Surrogate-model predictions

## β-Si3N4, Cr_i interstitial beside Mg in place of one Si atom
estimated HSE06 results
remark: shallow levels aren't counted
energy of the 0/-1 transition above the valence band top: 2.67 eV

## α-Al2O3 in R-3c, Be on Al's site next to Fe on Al's site
surrogate HSE06 results
defect-pair binding energy for Be_Al(-1) + Fe_Al(-2) → Be_Al–Fe_Al(-3): -0.73 eV

## zircon, ZrSiO4, interstitial Cd, q = +2
estimated r2SCAN results
rate-limiting migration barrier: 0.13 eV

## rutile SnO2 in P42/mnm, S_O substitutional defect in the first coordination shell of a single Sn vacancy
ML-estimated HSE06 results
fixed-charge binding energy (q = -1): 3.92 eV

## polar orthorhombic HfO2, Al_Hf-V_Hf complex
ML-predicted HSE06 results
complex binding energy, Al_Hf(0) + v_Hf(0) → Al_Hf–v_Hf(0): 1.16 eV

## bixbyite In2O3, nearest-neighbor pair of a K_i interstitial and a germanium atom occupying an indium site
surrogate HSE06 results
pair binding energy (Ge_In(+1) + K_i(+1) → Ge_In–K_i(+2)): -0.14 eV

## zinc-blende GaP in F-43m, Mn_Ga-C_i complex
estimated HSE06 results
association energy for Mn_Ga(-1) + C_i(-1) → Mn_Ga–C_i(-2): 0.51 eV

## beta-Ga2O3 in C2/m, Fe on Ga's site next to Mo on Ga's site
surrogate HSE06 results
remark: shallow levels aren't counted
+2/+1 ionization level above the VBM: 2.14 eV

## bixbyite Sc2O3, Na on Sc's site next to Zn on Sc's site
ML-HSE06 results
remark: shallow levels aren't counted
transition level for 0/-1 relative to the VBM: 1.08 eV

## ZnSe in F-43m, Ti migration by the interstitial mechanism, zinc-blende, charge +1
ML-predicted r2SCAN results
migration barrier: 1.34 eV

## 3C-SiC, substitutional Al on the C sublattice paired with Ni substituting for Si
ML-HSE06 results
binding energy, neutral complex from neutral partners: 2.04 eV

## α-quartz SiO2, Sc_Si substitutional defect directly beside substitutional Nb on the Si site
estimated HSE06 results
remark: shallow levels aren't counted
transition level above valence band (0/-1): 5.56 eV